Surrogate-model predictions

Crystal  Symmetry  Case  Method  Result
Si-I  -  As_Si-Cr_i pair  ML-estimated HSE06  binding energy for E_F pinned at mid-gap -0.41 eV
corundum (Al2O3)  -  Na at a site normally held by Al next to Hf on the Al sublattice  estimated HSE06  fixed-charge binding energy (q = -2) 0.36 eV
rutile GeO2  -  Zn on Ge's site next to a vacancy of O  ML-estimated HSE06  binding energy at E_F = the valence band's top 0.83 eV
ferroelectric orthorhombic HfO2  -  Be_Hf-C_Hf complex  surrogate HSE06  binding energy with the Fermi level at the conduction band's bottom -0.7 eV
InGaZnO4  P2/m  Ge on the Zn sublattice with substitutional Sr on the Ga site as its nearest neighbour, an ordered alloy  ML-predicted HSE06  equilibrium binding energy at the valence band's top -0.2 eV
wurtzite GaN  P63mc  complex of one Ti atom in place of a host Ga atom and Nb on the Ga sublattice at nearest-neighbour separation  estimated HSE06  defect-pair binding energy for Nb_Ga(0) + Ti_Ga(+1) → Nb_Ga–Ti_Ga(+1) 0.31 eV
w-AlN  -  Fe on Al's site next to a vacancy of N  surrogate HSE06  binding energy (positive if they attract) (Fermi level at mid-gap) 1.17 eV
4H-SiC  P63mc  C atom occupying a Si site next to Pd replacing a C atom  ML-estimated HSE06  complex binding energy with E_F at the conduction band's bottom 1.91 eV
monoclinic ZrO2  P21/c  Cu_i defect and the C-on-O substitution side by side  ML-predicted HSE06  binding energy (attraction positive) for C_O(+6) + Cu_i(+1) → C_O–Cu_i(+7) -0.23 eV
α-quartz SiO2  P3221  interstitial Fe beside P substituting for Si  ML-predicted HSE06  binding energy (positive if they attract) (Fermi level at mid-gap) -0.14 eV
c-BN  -  1NN complex of substitutional C on the N site with Lu at a site normally held by B  ML-estimated HSE06  energy released by the reaction C_N(-1) + Lu_B(0) → C_N–Lu_B(-1) -0.49 eV
HfZrO4  Pc  single W atom replacing Zr and Ta at a site normally held by Hf on neighbouring sites, an ordered alloy  ML-estimated HSE06  reaction energy gain for Ta_Hf(0) + W_Zr(-1) → Ta_Hf–W_Zr(-1) 0.42 eV
bixbyite In2O3  -  nearest-neighbour configuration of a single Na atom replacing In and substitutional Ba on the In site  ML-estimated HSE06  binding energy (positive if they attract) (Ba_In(-1) + Na_In(0) → Ba_In–Na_In(-1)) 1.13 eV
zinc-blende GaAs  -  carbon interstitial paired with interstitial nitrogen  ML-estimated HSE06  neutral complex dissociation energy 1.87 eV
diamond (C)  -  substitutional vanadium neighboring substitutional S  ML-predicted HSE06 hybrid DFT  pairing energy for EF = Ev + Eg/2 (positive if bound) 2.38 eV